Machine-learning estimates, not calculations

surrogate HSE06 predicts that a bromine atom occupying a carbon site next to substitutional scandium on the carbon sublattice in C (Fd-3m) has a binding energy when E_F lies at the conduction band's bottom of 1.35 eV. surrogate HSE06 gives Al on the Zn site next to substitutional Y on the In sublattice in InGaZnO4 (P2/m) (an ordered alloy) a E_B (neutral) of 0.05 eV. ML-estimated HSE06 gives Mg on Zr's site next to O on Zr's site in monoclinic ZrO2 a stabilization energy of the pair in Mg_Zr(0) + O_Zr(+2) → Mg_Zr–O_Zr(+2) of 1.16 eV. ML-estimated HSE06 predicts that Co on Si's site next to interstitial O in 4H-SiC (P63mc) has a binding energy (positive if they attract) (Co_Si(0) + O_i(0) → Co_Si–O_i(0)) of 0.97 eV. ML-HSE06 gives the Ca_Si-Cu_i complex in α-quartz SiO2 a defect-pair binding energy for Ca_Si(-2) + Cu_i(+1) → Ca_Si–Cu_i(-1) of 2.92 eV. surrogate HSE06 gives a complex of Ga replacing a Ti atom and a vacant Sr site in tetragonal SrTiO3 a defect-pair binding energy for Ga_Ti(-1) + v_Sr(-2) → Ga_Ti–v_Sr(-3) of -0.22 eV. estimated HSE06 predicts that Ag on Si's site next to interstitial Cl in diamond cubic Si (Fd-3m) has a fixed-charge binding energy (q = +1) of 0.87 eV. surrogate HSE06 gives B on the In site next to an extra, interstitial Li atom in CuAu-I ordered InGaAs2 (P-4m2) (an ordered alloy) a binding energy for all-neutral constituents of -0.07 eV. ML-predicted HSE06 predicts that Be on Al's site next to Y on Al's site in sapphire (Al2O3) has a binding energy evaluated at mid-gap of 0.27 eV. surrogate HSE06 predicts that B in place of one N atom next to an extra, interstitial Cu atom in h-BN (P63/mmc) has a binding energy (positive if they attract) (B_N(0) + Cu_i(+1) → B_N–Cu_i(+1)) of 1.57 eV. ML-predicted HSE06 gives O at an interstitial site and substitutional Hf on the Ti site side by side in rutile TiO2 (P42/mnm) a binding energy for E_F pinned at mid-gap of 0.05 eV. ML-HSE06 gives Li at an interstitial site paired with one Ta atom in place of a host Zn atom at nearest-neighbour distance in zinc-blende ZnS (F-43m) a stabilization energy of the pair in Ta_Zn(0) + Li_i(+1) → Ta_Zn–Li_i(+1) of 0.26 eV. ML-predicted HSE06 predicts that the first-neighbour pair formed by Sn substituting for Ge and interstitial Be in zinc-blende SiGe (an ordered alloy) has an energy lowering upon pairing, Sn_Ge(0) + Be_i(+2) → Sn_Ge–Be_i(+2) of 0.1 eV. estimated HSE06 predicts that a complex of C in place of one Zn atom and a P atom occupying a Te site in ZnTe (F-43m) has a pair binding energy at total charge -3 of -0.42 eV. ML-HSE06 gives a complex of As in place of one O atom and a N interstitial in monoclinic HfO2 (P21/c) a complex binding energy, As_O(-1) + N_i(-1) → As_O–N_i(-2) of 0.17 eV. ML-HSE06 hybrid DFT predicts that a vacancy of Cu next to interstitial vanadium (V, which isn't a vacancy) in Cu2O (Pn-3m) has a complex binding energy for EF at the CBM (isolated defects minus complex) of 1.69 eV. ML-HSE06 predicts that an empty In lattice site with the Se_O substitutional defect as its nearest neighbour in bixbyite In2O3 has a defect-pair binding energy for Se_O(+4) + v_In(+1) → Se_O–v_In(+5) of 6.42 eV. ML-estimated HSE06 predicts that the Be_Al-Li_La pair in rhombohedral LaAlO3 has a binding energy of the complex formed via Be_Al(0) + Li_La(-1) → Be_Al–Li_La(-1) of 0.79 eV. surrogate HSE06 predicts that a nearest-neighbor pair of interstitial S and substitutional O on the S sublattice in bulk 2H-MoS2 has a binding energy (positive if they attract) (O_S(0) + S_i(+1) → O_S–S_i(+1)) of 0.62 eV. ML-HSE06 gives a single Ta atom replacing Zn in the first coordination shell of one F atom in an interstitial position in wurtzite ZnO a complex binding energy for total charge +2 of 1.58 eV. ML-HSE06 predicts that the N_Ge-Cr_i complex in germanium has a stabilization energy of the pair in N_Ge(0) + Cr_i(+1) → N_Ge–Cr_i(+1) of 1.67 eV. ML-HSE06 gives a complex of Y at a Ga site and interstitial Ga in alpha-GaN a binding energy of the neutral pair of 0.36 eV. ML-estimated HSE06 gives substitutional C on the O site next to one Ge atom in place of a host Sc atom in cubic Sc2O3 an association energy for C_O(0) + Ge_Sc(+1) → C_O–Ge_Sc(+1) of 1.9 eV. ML-estimated HSE06 predicts that a single Lu atom replacing Sn directly beside the Te-on-O substitution in rutile SnO2 has a binding energy of the pair in charge state +5 of 3.67 eV.